## B₀.₉Si₀.₁O₁.₅₅ glass
ML-r2SCAN+rVV10 results
remark: a learned potential made the glass
Young's modulus E: 32.3 GPa